{"compound": "trigonal Sc₂Ga₃Ir₂Mg", "space_group": "No. 156", "method": "ML-r2SCAN meta-GGA", "intensity reflection coefficient at 450 nm [%]": 45.6}
{"compound": "monoclinic RhHo₂Te₄", "space_group": "No. 12", "method": "ML-r2SCAN meta-GGA", "intensity reflection coefficient at 450 nm [%]": 35.2}
{"compound": "rhombohedral MoMn₃La₂", "space_group": "No. 166", "method": "ML-r2SCAN meta-GGA", "intensity reflection coefficient at 450 nm [%]": 56.1}
{"compound": "tetragonal Ni₂CoSc", "space_group": "No. 123", "method": "ML-r2SCAN meta-GGA", "intensity reflection coefficient at 450 nm [%]": 59.6}
{"compound": "CrCoSeGa", "space_group": "F-43m", "method": "ML-r2SCAN meta-GGA", "intensity reflection coefficient at 450 nm [%]": 39.8}
{"compound": "Nb6Si5", "space_group": "Ccce", "method": "ML-r2SCAN meta-GGA", "intensity reflection coefficient at 450 nm [%]": 48.0}
{"compound": "cubic PtIrZrMg", "space_group": "No. 216", "method": "ML-r2SCAN meta-GGA", "intensity reflection coefficient at 450 nm [%]": 38.4}
{"compound": "Cr12CuGa3", "space_group": "Pmmm", "method": "ML-r2SCAN meta-GGA", "intensity reflection coefficient at 450 nm [%]": 50.4}
{"compound": "hexagonal AlMo₂HfN₂", "space_group": "No. 194", "method": "ML-r2SCAN meta-GGA", "intensity reflection coefficient at 450 nm [%]": 48.9}
{"compound": "SrPdGe2", "space_group": "Cmcm", "method": "ML-r2SCAN meta-GGA", "intensity reflection coefficient at 450 nm [%]": 39.1}
{"compound": "orthorhombic Co₂ScSiN", "space_group": "No. 63", "method": "ML-r2SCAN meta-GGA", "intensity reflection coefficient at 450 nm [%]": 47.0}
{"compound": "triclinic Co₂In₂HfGe₂", "space_group": "No. 2", "method": "ML-r2SCAN meta-GGA", "intensity reflection coefficient at 450 nm [%]": 50.6}